Learned estimates of DFT results for materials that may not exist:

Formula  Symmetry  Theory  Long-wavelength birefringence
C7H3NO4Cu  P21/c  ML-r2SCAN+rVV10 shifted to the HSE06 gap  0.31
Na3Dy3TeO8  R-3m  ML-r2SCAN shifted to the HSE06 gap  0.142